Estimated by a model fitted to DFT

According to surrogate HSE06 hybrid DFT, a defect pair of a carbon substitutional on nitrogen and a lutetium substitutional on gallium in wurtzite gallium mononitride has a binding energy (positive if they attract) (C_N(+3) + Lu_Ga(0) → C_N–Lu_Ga(+3)) of 0.72 eV.